Surrogate-model predictions

{"formula": "tetragonal zirconium oxide", "case": "W interstitial migration, charge state 0", "xc": "ML-DFT-r2SCAN", "migration barrier [eV]": 2.02}